Estimates, from a fitted model

# ML-estimated total thermal conductivity [W/(m K)]; ML-estimated Debye temperature [K]; ML-estimated melting point [kelvins]
SrNiSiO4, 3.31, 499, 1933
TiBr4O12, 1.66, 273, 560
Zr0.44Ti0.56CoSb, 12.5, 399, 1741
MoSe0.35Te1.65, 11.9, 210, 1418
KZn4As3, 1.66, 232, 1192
Mg2Ge0.24Si0.76, 4.03, 548, 1341
Ba2Nb2Te2Mo2S17, 0.94, 218, 1071
AsMnS3, 2.80, 251, 928
TiCd2Sb2, 1.50, 194, 1029
Zn0.1Mg0.9SiN2Yb0.02O0.03, 13.9, 832, 2077
Li0.52Ag0.48InSe2 [Pna21], 1.27, 200, 1130
V2PdS6, 12.6, 286, 1201
CdP, 2.34, 257, 1019
RbNdF4, 2.26, 285, 1271
Al4Cd2GeC3, 5.1, 487, 1504
monoclinic SmS2 (samarium disulfide) [P21/c, no. 14], 2.00, 317, 1859